## Pca21 ZrO2(210) contacted by I4/mmm Pt2Si(100)
ML-r2SCAN+rVV10 with HSE06 band edges results
remark: this method failed a lab check
electron Schottky barrier: 2.06 eV

## P2/c GdTaO4(001) contacted by Fm-3m Al(111)
ML-r2SCAN+rVV10 with HSE06 band edges results
remark: this method failed a lab check; 4f levels left out
electron Schottky barrier: 0.83 eV

## P42/mnm GeO2(100) contacted by Pnma FeB(001)
ML-r2SCAN+rVV10 with HSE06 band edges results
remark: this method failed a lab check
electron Schottky barrier: 0.23 eV

## P63/mmc GaS(0001) contacted by P63/mmc MnAs(10-10)
ML-r2SCAN+rVV10 with HSE06 band edges results
remark: this method failed a lab check
electron Schottky barrier: 1.00 eV

## Fd-3m Lu2Ti2O7(110) contacted by Fm-3m Cu(110)
ML-r2SCAN+rVV10 with HSE06 band edges results
remark: this method failed a lab check
electron Schottky barrier: 0.67 eV

## C2/c ZrMo2O8(20-1) contacted by Fd-3m HfW2(100)
ML-r2SCAN+rVV10 with HSE06 band edges results
remark: this method failed a lab check
electron Schottky barrier: 0.38 eV

## P-3m1 Sb2Te(0001) on Fd-3m Ge(111), fit 3
ML-r2SCAN+rVV10 with HSE06 band edges results
remark: this method failed a lab check
electron Schottky barrier: 0.59 eV

## Pnma GeSe(100) contacted by P6/mmm HfB2(10-11)
ML-r2SCAN+rVV10 with HSE06 band edges results
remark: this method failed a lab check
electron Schottky barrier: 0.45 eV

## P41212 SiO2(001) contacted by P4/mmm MnPt(001)
ML-r2SCAN+rVV10 with HSE06 band edges results
remark: this method failed a lab check
electron Schottky barrier: 3.36 eV

## F-43m InAs(110) contacted by Fm-3m PaN(110)
ML-r2SCAN+rVV10 with HSE06 band edges results
remark: this method failed a lab check
electron Schottky barrier: -0.38 eV

## Pm-3m VIr3(110) on Pbcn BiVO4(010)
ML-r2SCAN+rVV10 with HSE06 band edges results
remark: this method failed a lab check
electron Schottky barrier: 0.58 eV

## I-42d ZnSnP2(110) contacted by Fm-3m Ag(111)
ML-r2SCAN+rVV10 with HSE06 band edges results
remark: this method failed a lab check
electron Schottky barrier: 0.94 eV